ML-DFT-r2SCAN gives AlGe3Mn3 [C2/m, monoclinic] a saturation magnetic polarisation J_s of 0.15 T.
ML-DFT-HSE06 predicts that SrCr5O8 [P21/c] has an estimated E_gap with SO coupling of 2.3 eV.
ML-DFT-r2SCAN predicts that thallium trifluoride (TlF3) [R-3c, rhombohedral] has an ionic dielectric constant of 6.
ML-r2SCAN+rVV10 predicts that Pd4Pt5 [I4/mmm] has an interband ε_2 at 1.25 eV of 35.
ML-r2SCAN+rVV10 gives K(110) on V-ended VB2(0001) (aluminium diboride structure) (remark: this method failed a lab check) a Young contact angle θ_Y of 0 °.
ML-r2SCAN+U and PBEsol+U gives HfNiO6Sr2 [P2_1/c, monoclinic] an electronic part of the polarisability (α_el) of 20 Å³ per formula unit.
ML-DFT-r2SCAN gives BaCaO7Si2Zn [P-42_1m, tetragonal] a hole effective mass along c of 5 m₀.
ML-HSE06 + spin-orbit coupling gives AlSb/In0.4375Ga0.5625As0.8125P0.1875 on In0.25Ga0.75Sb(001) an estimated energy gap of AlSb of 1.5 eV.
ML-r2SCAN+rVV10 gives ordered Rb0.5Li0.5CuCl2 [I222, orthorhombic] a cohesive energy including spin-orbit coupling of 3.4 eV atom⁻¹.
ML-DFT-r2SCAN gives AlPd4RuZr4 [Pm, monoclinic] a ρ of 8.6 g/cm³.
ML-r2SCAN+rVV10 predicts that F10Se2Sr [C2/c, monoclinic] has an E_CB2 − E_CB1 of 0.0 eV.
ML-r2SCAN+rVV10 gives orthorhombic Y3TaO7(010) with a rhombohedral NaLuS2(10-14) overlayer, lattice match 2 an interfacial dipole of -0.1 eV.
ML-DFT-r2SCAN predicts that Ca2In [P4/mmm] has an elastic stiffness constant C66 of 26 GPa.
ML-DFT-r2SCAN predicts that Ba6N6ORe2 [R-3, rhombohedral] has a lowest plasmon excitation energy of 5 eV.
ML-DFT-r2SCAN predicts that Ge2In3Na3O10 [R3m, rhombohedral] has a phonon cut-off frequency ν_max of 834 cm⁻¹.
ML-r2SCAN+U shifted to the HSE06 gap gives NiIr2F8 [C2/m] an estimated absorption onset relative to the band gap of 0.10 eV.
ML-DFT-r2SCAN gives Ga6La2Sn9 [P6/mmm, hexagonal] an average interband contribution to Im(ε) in the 800–2500 nm range of 85.
ML-HSE06 + spin-orbit coupling predicts that GaSb/Al0.0625Ga0.9375Sb on InP(001) has an estimated energy gap of GaSb of 0.7 eV.
ML-r2SCAN+rVV10 gives P3H24C9SeS2Cl6 [P-1, triclinic] an estimated minimum vertical gap between the valence and conduction bands of 2.3 eV.
ML-DFT-r2SCAN predicts that Cu9Nb2S12Sc [P-43m, cubic] has an estimated band-gap deformation potential dE_g/d ln V of 0.1 eV.
ML-DFT-r2SCAN predicts that Ba3Al6Si2O16 [P1] has an E_CB2 − E_CB1 of 1.6 eV.
ML-DFT-r2SCAN predicts that Ge2RhY [R-3m, rhombohedral] has an interband ε_2 at 0.5 eV of 40.
ML-DFT-r2SCAN predicts that Co8Sn [I4/mmm, tetragonal] has a speed of longitudinal sound waves of 5.7 km s⁻¹.
ML-r2SCAN+rVV10 with HSE06 band edges predicts that rhombohedral Al4C3(0001) contacted by hexagonal Mg(0001) (remark: this method failed a lab check) has a φ_Bp of 1.4 eV.